Estimates, from a fitted model

# ML-estimated refractive index; ML-estimated formation enthalpy [eV/atom]; ML-estimated Young modulus [GPa]; ML-estimated forbidden gap [eV]
NaMo₄H₂CO₁₄ = 1.89, -1.81, 55, 3.09
InP0.6Sb0.4 = 3.70, -0.25, 70, 0.60
NiY₂Se₄ = 3.04, -1.57, 76, 0.85
K3ZrN6 = 1.91, -0.41, 48.5, 2.76
La₃Ti₀.₇₅Ge₄.₂₅N₉O = 2.45, -1.06, 190, 2.93
BaAl₂Cl₈ = 1.62, -2.18, 18.8, 7.14
Tb₈CrSe₁₃Cl = 3.02, -1.92, 84, 1.26
Sr2FeNbO6 = 2.26, -2.91, 196, 2.12
Fe(BiO₂)₂ = 2.41, -1.35, 67, 1.64
Cs₃P = 2.94, -0.39, 13.6, 1.05
H₈SeN₂Cl₆ = 1.76, -0.41, 13.4, 3.25
MnH4OF3 = 1.41, -1.77, 37.7, 6.47
BaMgAl₄O₈ = 1.68, -3.43, 141, 6.71
cubic K₂Co₂Se₃O₁₂ (space group P2₁3) = 1.68, -1.24, 54, 3.34
GdN0.85As0.15 = 2.94, -1.68, 198, 0.96
LiAlH2CO5 = 1.54, -2.07, 77, 7.18